Approximate values from a learned model for real and hypothetical materials (not first-principles results)

ML-DFT (r2SCAN) run on tetragonal Sc4MnGa3 (P4/mmm) finished: ΔH_f = -0.5 eV per atom
ML-DFT (r2SCAN) run on monoclinic BaCuOsO5 (P21/c) finished: ΔH_f = -1.6 eV per atom